Predictions of a model fitted to DFT for possibly hypothetical materials (not first-principles results):

Q: What does ML-HSE06 give for Nb on Ti's site in YGaTiO5 (Pbam) (remark: further charges may be stable)?
A: The E(+1/0) - E_VBM is 4.00 eV.

Q: What does ML-r2SCAN+rVV10 with HSE06 band edges give for P63/mmc Cr2AlC(0001) on Fm-3m NaF(100) (remark: this method failed a lab check)?
A: The n-type barrier height is 2.88 eV.

Q: What does ML-HSE06 give for amorphous Si83Ti17 oxide (remark: a learned potential made the glass)?
A: The predicted energy gap including band tails is 5.22 eV.

Q: What does ML-r2SCAN+rVV10 give for the (012) surface of GaSi2Sb (Pmmn)?
A: The vacuum work function is 4.68 eV.